Approximate values: calculated results with some random noise added.

Estimated binding energy Eb for neutral defects (> 0 is attractive) for Al on Zr's site next to Si on Hf's site in HfZrO4 (Pc, an ordered alloy) (approximate HSE06): 0.4 eV.
[approximate HSE06] The binding energy Eb for neutral defects (> 0 is attractive) for a C atom occupying a B lattice site next to the B vacancy in boron nitride (No. 216) is 4.6 eV.
The binding energy Eb for neutral defects (> 0 is attractive) that approximate HSE06 assigns to B on Si's site next to Mg on Si's site in β-Si3N4 (P63/m) is 1.03 eV.
We report the approximate HSE06 binding energy Eb for neutral defects (> 0 is attractive) for a N atom occupying a P lattice site next to an O atom occupying a P lattice site in zinc-blende gallium phosphide as 0.4 eV.
The value we adopt for the approximate HSE06 binding energy Eb for neutral defects (> 0 is attractive) of a Sc atom occupying an Al lattice site next to the Al vacancy in wurtzite aluminum nitride (remark: Sc_Al–v_Al can rearrange into a lower defect; v_Al can rearrange into a lower defect) is 0.3 eV.
Result for a Mg atom occupying an In lattice site next to the F interstitial in c-indium oxide (remark: Mg_In–F_i(0) can rearrange into a lower defect; Mg_In–F_i can rearrange into a lower defect; F_i can rearrange into a lower defect), approximate HSE06 level, binding energy Eb for neutral defects (> 0 is attractive): 0.2 eV.
As for Pt at a substitutional site next to interstitial Si in c-silicon (remark: Pt_Si–Si_i(0) has rearranged away from the named sites), the binding energy Eb for neutral defects (> 0 is attractive) with approximate HSE06 comes out at 4.2 eV.
We report the approximate HSE06 binding energy Eb for neutral defects (> 0 is attractive) for an As atom occupying a Si lattice site next to a Hf atom occupying a Si lattice site in α-quartz silica (No. 154) as -0.01 eV.
The approximate HSE06 number for the binding energy Eb for neutral defects (> 0 is attractive) of a P atom occupying a C lattice site next to a vanadium atom occupying a Si lattice site in 4H-silicon carbide is about 2.11 eV.
For a system consisting of C at a substitutional site next to the F interstitial in germanium-I, the approximate HSE06 binding energy Eb for neutral defects (> 0 is attractive) is about 0.10 eV.
Density functional theory with approximate HSE06 puts the binding energy Eb for neutral defects (> 0 is attractive) for a C atom occupying an O lattice site next to a Sn atom occupying a Ga lattice site in beta-gallium oxide (No. 12) at 1.13 eV.
With the approximate HSE06 functional, the binding energy Eb for neutral defects (> 0 is attractive) for a N atom occupying an As lattice site next to the Ga vacancy in zinc-blende gallium arsenide (remark: v_Ga can rearrange into a lower defect) works out to -0.3 eV.
According to approximate HSE06, the binding energy Eb for neutral defects (> 0 is attractive) for a Si atom occupying an Al lattice site next to the N vacancy in wurtzite aluminum nitride (No. 186) equals 2.2 eV.
The binding energy Eb for neutral defects (> 0 is attractive) for interstitial C next to interstitial F in diamond cubic Si (Fd-3m), according to approximate HSE06, is about 1.9 eV.
Modelling C at a substitutional site next to the Co interstitial in silicon-I with approximate HSE06, one finds that the binding energy Eb for neutral defects (> 0 is attractive) is 0.52 eV.
